Rough figures, taken from calculations and perturbed at random

Q: What does approximate HSE give for Ar migration by the interstitial mechanism in HfO2 in P21/c (monoclinic, charge 0)?
A: The barrier to migration along the (1 0 0) plane is 3.1 eV.

Task: estimate the approximate HSE result for diffusion of interstitial Si in corundum Al2O3 (q=+4) (remark: r2SCAN's barrier changed by +0.51 eV from the smaller supercell to the larger, so it may not be converged in the cell's size).
Answer: migration energy (E_m) for three-dimensional transport 3.15 eV

Q: What does approximate r²SCAN give for Si-vacancy-assisted migration of Si-site P in 3C-SiC (q=0, unpaired electrons: 1)?
A: The migration energy (E_m) for three-dimensional transport is 4.92 eV.

Q: What does approximate HSE give for an O self-interstitial complexed with a Ti-for-Zr substitution in baddeleyite (ZrO2)?
A: The (2-/0) level's depth below the conduction band minimum is 2.94 eV.